## LaBiO3 (Pnma, No. 62)
ML-DFT-r2SCAN results
Young's modulus (Y): 95 GPa

## Pt4Fe3 (R3, No. 146)
ML-DFT-r2SCAN results
σ_abs/V for a small spherical nanoparticle in water at λ = 400–700 nm: 12 μm²/μm³

## PtZr2 (Pnma, No. 62)
ML-DFT-r2SCAN results
stiffness matrix element C33: 200 GPa

## Ru12F16Cl2CuN4O2 (P-1, No. 2)
ML-r²SCAN+rVV10 shifted to the HSE06 gap results
α at 589 nm (direct transitions only): 21 per μm

## Ag6ZnSc3La2 (Amm2, No. 38)
ML-DFT-r2SCAN results
λ_dip (reflectance): 463 nm

## CaNdAlO4 (I4mm)
ML-r²SCAN+U shifted to the HSE06 gap results
remark: 4f levels left out
predicted excess of the optical onset over the energy gap: 1.02 eV

## ZrHgO3 (P1, No. 1), at a temperature of 300 K
ML-r²SCAN+rVV10 results
four-phonon scattering as a percentage of all scattering of heat-carrying phonons: 12

## TcLi2Rb2O4 (C2/m, No. 12)
ML-r²SCAN shifted to the HSE06 gap results
direct absorption edge (α = 1 μm⁻¹): 3.1 eV